Values estimated by a neural network (not calculations)

With ML-r2SCAN meta-GGA, we obtain for tetragonal Rh$_{2}$SnY in I4/mmm a mean interband ε2 from 800 to 2500 nm of 18.1.

Calculations on trigonal Ba$_{7}$La$_{7}$P$_{7}$Pt$_{10}$RhSb$_{8}$ in P3m1 with ML-r2SCAN+rVV10 yield a Poisson ratio of 0.308.